LuScTa₂Zn₄O₁₂ (P2₁/m), T = 300 K by ML-r²SCAN => isotopically pure lattice thermal conductivity 4.0 W/(m K)
Ba₆Ca₄Al₅Si₅P₅ (P1) by ML-r2SCAN+rVV10 => bulk modulus 47.1 GPa